Recall that the ML-estimated high-frequency dielectric constant of EuPr2O4 is 7.7.